Approximate values from a learned model for materials that may not exist (not calculations)

[ML-r²SCAN+rVV10 shifted to the HSE06 gap] Na₆BaCl₈ (space group Pm, monoclinic): ideal solar cell efficiency for a 0.5 μm thick absorber with direct absorption only = 0.0 %
[ML-r²SCAN shifted to the HSE06 gap] Li3VO2S2 (space group P21/c): ideal solar cell efficiency for a 0.5 μm thick absorber with direct absorption only = 2.5 %
[ML-r²SCAN+rVV10 shifted to the HSE06 gap] CsInThCl₆ (space group P3̄1c, trigonal): ideal solar cell efficiency for a 0.5 μm thick absorber with direct absorption only = 0.0 %
[ML-r²SCAN shifted to the HSE06 gap] K₄SnO₃(NAg₂)₂ (space group P2₁/c, monoclinic): ideal solar cell efficiency for a 0.5 μm thick absorber with direct absorption only = 15.0 %
[ML-r²SCAN+rVV10 shifted to the HSE06 gap] La₃AuSiSe₇ (space group P6₃, hexagonal): ideal solar cell efficiency for a 0.5 μm thick absorber with direct absorption only = 8.4 %
[ML-r²SCAN shifted to the HSE06 gap + SOC] Cs₂K₂Na₂BiSb (space group Imm2, orthorhombic): ideal solar cell efficiency for a 0.5 μm thick absorber with direct absorption only = 11.5 %
[ML-r²SCAN+U shifted to the HSE06 gap] Bi5BFe4O15 (space group P1): ideal solar cell efficiency for a 0.5 μm thick absorber with direct absorption only = 1.0 %
[ML-r²SCAN shifted to the HSE06 gap] LaRuF₆ (space group Fm3̄m, cubic): ideal solar cell efficiency for a 0.5 μm thick absorber with direct absorption only = 0.7 %
[ML-r²SCAN+rVV10 shifted to the HSE06 gap] C₁₀Tl₁₀N₄O₂S₂ (space group P1̄, triclinic): ideal solar cell efficiency for a 0.5 μm thick absorber with direct absorption only = 17.0 %
[ML-r²SCAN shifted to the HSE06 gap] BiPdTaO₆ (space group P312, trigonal): ideal solar cell efficiency for a 0.5 μm thick absorber with direct absorption only = 12.9 %
[ML-r²SCAN shifted to the HSE06 gap] AgAsS₂ (space group Pna2₁, orthorhombic): ideal solar cell efficiency for a 0.5 μm thick absorber with direct absorption only = 16.0 %
[ML-r²SCAN shifted to the HSE06 gap + SOC] RbK2At3 (space group P-3m1): ideal solar cell efficiency for a 0.5 μm thick absorber with direct absorption only = 4.8 %
[ML-r²SCAN shifted to the HSE06 gap + SOC] RbPbBrCl₂ (space group P4/mbm, tetragonal): ideal solar cell efficiency for a 0.5 μm thick absorber with direct absorption only = 21.2 %
[ML-r²SCAN+rVV10 shifted to the HSE06 gap] Pb2CdO2F2 (space group C2/m): ideal solar cell efficiency for a 0.5 μm thick absorber with direct absorption only = 0.9 %
[ML-r²SCAN shifted to the HSE06 gap] Fr₃CoH₆ (space group Fm3̄m, cubic): ideal solar cell efficiency for a 0.5 μm thick absorber with direct absorption only = 0.1 %
[ML-r²SCAN shifted to the HSE06 gap] KTl(SeO₄)₂ (space group R3̄, rhombohedral): ideal solar cell efficiency for a 0.5 μm thick absorber with direct absorption only = 0.0 %